Machine-learning estimates, not calculations

estimated r2SCAN+rVV10 run on tetragonal WSi2(001)/cubic RuSi(110) junction (remark: this method failed a lab check: work of separation) finished: separation work = 3.82 J m-2
estimated r2SCAN+rVV10 run on Ga(010) on AlPO4(10−12) (berlinite structure) (remark: this method failed a lab check: a work of adhesion's change between two substrates) finished: ideal work of separation (W_sep) = 0.45 J m-2